A fitted model's guesses for real and hypothetical materials (not simulated directly):

Compound  Space group  Case  Theory  Remark  Result
Mg3V2O8 (magnesium vanadium oxide)  No. 64  substitutional Rh impurity at the vanadium site (Rh(V))  an ML model of the study of a defect (r²SCAN, against HSE06's band edges)  further charges may be stable  E_form (mid-gap Fermi level, growth conditions favoring the defect) 2.59 eV
YBi2O4I  P4/mmm  -  ML-r²SCAN+rVV10  -  bulk modulus K 79 GPa